CsAuC2 (P4/mmm), barium replacing cesium (BaCs), in the growth that favours it most; ML-r2SCAN with HSE06 band edges (remark: further charges may be stable); formation energy (EF = Eg/2): 0.31 eV